Surrogate-model predictions for real and hypothetical materials

## B1 lutetium nitride
ML-DFT-r2SCAN results
predicted electronic band gap: 0.3 eV